Q: What does ML-r²SCAN+rVV10 give for Na2Ag3Se8 [C2/m]?
A: The ΔH_f is -0.28 eV per atom.